Predictions of a model fitted to DFT for known or invented materials

| Crystal | Theory | Remark | Dens. [g/cm³] |
|---|---|---|---|
| Hf0.79Bi0.21 amorphous alloy | ML-r²SCAN+rVV10 | a learned potential made the glass | 13.08 |